Estimates for ideal, clean interfaces

Calculations on the Ni3Sn4 (001)/Ar (111) interface with ML-predicted r2SCAN+rVV10 (remark: this method failed a lab check: work of separation) yield a work of separation per unit area of 0.16 J m⁻².
With ML-predicted r2SCAN+rVV10, we obtain for Fm-3m PtSn2(111) on P4/mmm CoPt(100) a work of separation per unit area of 2.5 J m⁻².